Estimates for ideal, clean interfaces

Fd-3m Ge(110) on P63/mmc InGaO3(11-20) by ML-estimated r2SCAN+rVV10 -> interfacial work of separation 1.52 J/m^2
NiSb<sub>2</sub> (010) on top of Li<sub>3</sub>N (10-10) by ML-estimated r2SCAN+rVV10 (remark: this method failed a lab check: work of separation) -> interfacial work of separation 0.79 J/m^2
CuAl<sub>2</sub> (211) on top of RbAu (110) by ML-estimated r2SCAN+rVV10 (remark: this method failed a lab check: work of separation) -> interfacial work of separation 1.25 J/m^2
TbMg (110) on top of LaPt<sub>2</sub> (110) by ML-estimated r2SCAN+rVV10 -> interfacial work of separation 2.78 J/m^2
Au (111) on top of SiSe<sub>2</sub> (010) by ML-estimated r2SCAN+rVV10 (remark: this method failed a lab check: work of separation) -> interfacial work of separation 0.41 J/m^2
GaO<sub>2</sub>H (100) on top of AgCuS (001) by ML-estimated r2SCAN+rVV10 -> interfacial work of separation 0.46 J/m^2
FePd (001) on top of LaMg<sub>2</sub> (111) by ML-estimated r2SCAN+rVV10 -> interfacial work of separation 3.18 J/m^2
NaScO<sub>2</sub> (0001) on top of Bi<sub>2</sub>O<sub>2</sub>Se (103) by ML-estimated r2SCAN+rVV10 -> interfacial work of separation 0.52 J/m^2